# Output of a DFT surrogate for materials that may not exist

We ran ML-r2SCAN+rVV10 on the (11-1) monoclinic Li₃SiTe₃ surface (space group C2/m) and found that its VBM depth below vacuum is 4.92 eV. When KSmP2S7 (space group P21/c) is calculated with ML-DD-RSH-CAM with spin-orbit coupling (remark: 4f levels left out), the estimated bandgap energy is 4.38 eV. When monoclinic CaLaMnWO₆ (space group Pc) is calculated with ML-HSE06 hybrid DFT, the estimated bandgap energy is 1.90 eV. We ran ML-r2SCAN meta-GGA on the (041) orthorhombic MgCoB₄ surface (space group Cmmm) and found that its workfunction is 4.56 eV. When sulfur vacancy hopping in cubic Sb₃S₄ (space group Fd-3m) (path: the easiest) is calculated with ML-r2SCAN on a learned potential's paths, the migration energy is 0.54 eV. When rhombohedral MgPdAu₄Zn₂ (space group R-3m) is calculated with ML-r2SCAN meta-GGA, the unscreened plasma frequency is 7.53 eV. When triclinic Y₄GaSb₃O₁₅ (space group P-1) is calculated with ML-r2SCAN meta-GGA, the elastic shear modulus is 88 GPa. When a-Si₀.₃₂B₀.₁₃N₀.₄₆O₀.₀₉ (2.405 g/cm3) is calculated with ML-r2SCAN+rVV10 (remark: a learned potential made the glass), the elastic modulus is 194 GPa. When the GaN–amorphous Sr₂Ta₂O₇ interface is calculated with ML-r2SCAN with hybrid band edges (remark: a learned potential made the glass; this method failed a lab check), the electron tunneling barrier is 1.87 eV. We ran ML-r2SCAN meta-GGA on the (101) surface of Li16Al16TeSe16S15 (space group C2) and found that its specific surface energy is 0.57 J m-2. When a gallium substitutional on aluminum (Ga_Al) in monoclinic CuCdAlTe₃ (space group Cm) is calculated with ML-HSE06 hybrid DFT (remark: further charges may be stable), the trap level E_t − E_v (+1/0) is 0.01 eV. We ran ML-r2SCAN+rVV10 on Fm-3m CaF2(111) on P-4m2 InGaAs2(001) [zincblende (100)] (remark: this method failed a lab check) and found that its separation work is 0.36 J m-2.